Estimates, from a fitted model

# ML-estimated band gap [electron-volts]; ML-estimated Debye characteristic temperature [K]
KSiAsO5 = 5.4 490
InAg3Se3 = 1.0 150
PtCaSr3O6 = 2.6 400
CsSn0.2Ge0.8Br3 = 2.3 140
PIrGe = 1.0 420
Ag3Ga6Cd3PO16 = 3.0 330
Ti0.6Er2Si3.4CN6 = 3.2 630
In0.02Gd0.98NbO4 = 5.0 410
Cu2Cd0.8Zn0.2GeS4 = 2.0 310
ZnLa2SrO5 = 4.7 390
Ga2SiS3 = 2.5 250
hexagonal Ba0.9Sr0.1AgAs (P-62m, #189) = 0.66 220
ZnS0.8Te0.2 = 2.9 300
Bi3FO4 = 2.9 210
Sr0.4Hg0.6Se = 1.5 170
Cr2TiCa3O9 = 1.3 610